In Cs3NaFeCl6 the ML-estimated refractive index is 1.7 at room temperature.

Sr2AsC6Br2O13 is characterized by a room-temperature ML-estimated band gap of 4.3 electron volts.